ordered InP$_{0.5}$As$_{0.5}$ (11-20) (#156) by ML-r²SCAN+rVV10 → ionization energy 5.22 eV
KYW2O8 (C2/m), (001) surface by ML-r²SCAN+rVV10 → ionization energy 5.93 eV
La$_3$SmO$_6$ (3-2-12) (#148) by ML-r²SCAN+rVV10 (remark: 4f levels left out) → ionization energy 4.29 eV
KSr$_3$O$_3$F (100) (#217) by ML-PBEsol → ionization energy 3.24 eV
B$_2$O$_3$ (010) (#9) by ML-r2SCAN → ionization energy 8.17 eV
stannite Ag$_2$ZnSiS$_4$ (001) by ML-r²SCAN+rVV10 → ionization energy 5.03 eV
TiBa6O8 (I-4), (100) surface by ML-r²SCAN+rVV10 → ionization energy 3.05 eV
NiFe$_2$O$_4$ (310) (#227) by ML-r²SCAN+U → ionization energy 5.52 eV
ordered Zr$_{0.125}$Ti$_{0.875}$O$_2$ (001) (#71) by ML-r2SCAN → ionization energy 7.55 eV
MgAl2Te4 (P-42m), (001) surface by ML-r²SCAN+rVV10 → ionization energy 5.04 eV
K$_2$CaOF$_2$ (001) (#139) by ML-r²SCAN+rVV10 → ionization energy 2.71 eV
Ga$_7$AlSb$_4$As$_4$ (210) (#6) by ML-r²SCAN+rVV10 → ionization energy 4.97 eV
BeGaSbSe (010) (#31) by ML-r²SCAN+rVV10 → ionization energy 4.92 eV
Na$_3$LiZr$_2$S$_6$ (11-1) (#12) by ML-r2SCAN → ionization energy 5.56 eV
K$_2$FeF$_5$ (100) (#12) by ML-r²SCAN+U+rVV10 → ionization energy 6.37 eV
Sr2OF2 (P42/mcm), (101) surface by ML-r²SCAN+rVV10 → ionization energy 4.23 eV
InSi$_4$P (21-31) (#148) by ML-r2SCAN → ionization energy 4.85 eV
CsTaF6 (C2/c), (111) surface by ML-r²SCAN+rVV10 → ionization energy 9.51 eV
CaSn4Po5 (R-3c), (01-12) surface by ML-r²SCAN+rVV10 → ionization energy 4.29 eV
Li$_{16}$MoW$_3$O$_{20}$ (0001) (#143) by ML-r2SCAN → ionization energy 5.71 eV
BaMgH$_3$Br (001) (#62) by ML-r2SCAN → ionization energy 5.50 eV
LiAsSe2 (Fd-3m), (100) surface by ML-r²SCAN+rVV10 → ionization energy 5.01 eV
Na$_6$Li$_4$W$_5$O$_{20}$ (110) (#15) by ML-r2SCAN → ionization energy 6.73 eV
BaIrAu$_3$Si$_3$O$_{13}$ (0001) (#147) by ML-r2SCAN → ionization energy 4.91 eV
Mg$_4$SrO$_4$(OH)$_2$ (0001) (#164) by ML-r²SCAN+U+rVV10 → ionization energy 3.64 eV
K$_2$GaF$_5$ (31-1) (#12) by ML-r2SCAN → ionization energy 8.23 eV
ordered Ba$_{0.5}$Sr$_{0.5}$O (100) (#141) by ML-r2SCAN → ionization energy 3.26 eV
Cs$_3$Cu$_5$Mg$_3$F$_{24}$ (110) (#8) by ML-r²SCAN+U → ionization energy 8.34 eV
Fe3WN4 (Pmn21), (010) surface by ML-r2SCAN → ionization energy 4.21 eV
TlAcS$_2$ (110) (#123) by ML-r²SCAN+rVV10 → ionization energy 4.41 eV
Sr$_4$Hf$_2$ZrIr$_2$O$_{16}$ (01-1) (#1) by ML-r2SCAN → ionization energy 5.32 eV
NaBa$_3$IrO$_6$ (11-20) (#167) by ML-r2SCAN → ionization energy 2.07 eV